Output of a DFT surrogate (not first-principles results):

We ran ML-r²SCAN+U and HSE06 on B2CaMnO6 in R-3 and found that its electronic dielectric constant is 3.99.